ML-r2SCAN+rVV10 gives AuSc6S4 (space group Cmcm) (remark: probably metallic, and in good metals electrons carry most of the heat) an amorphous limit of the lattice thermal conductivity of 1.0 W/mK. ML-DFT-r2SCAN predicts that SrCaNi4Si2 (space group P-6m2) (remark: probably metallic, and in good metals electrons carry most of the heat) has an amorphous limit of the lattice thermal conductivity of 0.9 W/mK. ML-DFT-r2SCAN gives Cd2CuMoO6 (space group C2/m) an amorphous limit of the lattice thermal conductivity of 1.0 W/mK. ML-DFT-r2SCAN predicts that tetragonal TbP4 (space group P4/mbm) (remark: probably metallic, and in good metals electrons carry most of the heat) has an amorphous limit of the lattice thermal conductivity of 0.8 W/mK.